Estimates, from a fitted model

ML-estimated band gap [electron volts]:
HgH5C6N5O2, 3.14
Cs2Ge3(SbS5)2, 2.52
Mg1.95Cd0.05Si, 0.84
ZnS0.63Se0.37, 3.12
SrHf0.71Sb0.29O3, 4.84
CsZr0.6W1.4O6 [Fd-3m], 3.54
Rb3AsSe4, 2.05
Rb2TiCu2Se4, 1.80